Estimates from a network trained on simulations for real and hypothetical materials (not first-principles results)

- LiAlSi2O6 in No. 15, aluminum-site titanium: ML-DFT-HSE06 (remark: further charges may be stable) E(+/0) - E_VBM 3.8 eV
- ordered Mg0.5Zn0.5S in No. 26, sulfur self-interstitial: ML-DFT-HSE06 (remark: further charges may be stable) E(+/0) - E_VBM 0.5 eV
- W2O3(PO4)2 in No. 62, hydrogen interstitial: ML-r2SCAN with HSE06 band edges (remark: further charges may be stable) E(+/0) - E_VBM 3.2 eV
- CaHfTiSb2O8 in C2/c, interstitial H: ML-r2SCAN with HSE06 band edges (remark: further charges may be stable) E(+/0) - E_VBM 2.6 eV
- GeO2 in No. 122, oxygen-site fluorine: ML-DFT-HSE06 (remark: further charges may be stable) E(+/0) - E_VBM 4.1 eV
- ordered AlAs0.875P0.125 in No. 216, hydrogen interstitial: ML-DFT-HSE06 (remark: further charges may be stable) E(+/0) - E_VBM 1.1 eV
- BaZr2Ge2As6O24 in No. 2, oxygen-site bismuth: ML-DD-RSH-CAM (remark: further charges may be stable) E(+/0) - E_VBM 5.2 eV
- BaMn2Bi2 in No. 139, manganese self-interstitial: ML-DFT-HSE06 (remark: further charges may be stable) E(+/0) - E_VBM 0.6 eV
- Zn2OS in No. 122, sulfur-site fluorine: ML-r2SCAN with HSE06 band edges (remark: further charges may be stable) E(+/0) - E_VBM 2.5 eV
- MgSc2S4 thiospinel, sulfur-site antimony: ML-r2SCAN with HSE06 band edges (remark: further charges may be stable) E(+/0) - E_VBM 1.3 eV
- Dy2O3 in No. 164, dysprosium-site zirconium: ML-DFT-HSE06 (remark: further charges may be stable; 4f levels left out) E(+/0) - E_VBM 5.0 eV
- TlAgO(SeO4) in No. 15, oxygen-site nitrogen: ML-DFT-HSE06 (remark: further charges may be stable) E(+/0) - E_VBM 0.4 eV
- Li2TaNbO6 in R3, Os on Ta's site: ML-DFT-HSE06 (remark: further charges may be stable) E(+/0) - E_VBM 2.1 eV
- RbAgSe4 in No. 19, selenium-site chlorine: ML-DD-RSH-CAM (remark: further charges may be stable) E(+/0) - E_VBM 0.7 eV
- BiCuS2 in No. 62, sulfur-site bromine: ML-DFT-HSE06 (remark: further charges may be stable) E(+/0) - E_VBM 1.3 eV
- Ba3Al2N4 in C2/c, Al on Ba's site: ML-r2SCAN with HSE06 band edges (remark: further charges may be stable) E(+/0) - E_VBM 2.1 eV